| formula | symmetry | functional | formation enthalpy [eV per atom] |
|---|---|---|---|
| Ba1 Ga1 In1 Pd1 Rh1 | P4/nmm, tetragonal | ML-r²SCAN | -0.65 |
| Ba2 Cs1 Np1 O5 | Immm, orthorhombic | ML-r²SCAN | -2.96 |
| Mg2TeSe | P3m1 | ML-r2SCAN+rVV10 | -1.21 |
| Ge1 Pd1 Pt1 | P-62m, hexagonal | ML-r²SCAN | -0.48 |
| In7GaCl20F8 | P-4m2 | ML-r2SCAN+U | -1.66 |
| Ag1 H1 O6 Pd5 | I4/mmm, tetragonal | ML-r2SCAN+rVV10 | -0.55 |
| HfTi2CN2 | R-3m | ML-r²SCAN | -1.66 |
| Ge1 Ir2 O6 | P2_1/c, monoclinic | ML-r²SCAN | -1.17 |
| In4 Se7 Sr1 | Pmn2_1, orthorhombic | ML-r²SCAN | -0.93 |
| Bi1 Ga7 Nd8 O6 S18 | Cm, monoclinic | ML-r2SCAN+U | -2.01 |
| Li1 O3 V1 | P2_13, cubic | ML-r²SCAN | -2.51 |
| Nb2PtSi3 | P63/mmc | ML-r²SCAN | -0.63 |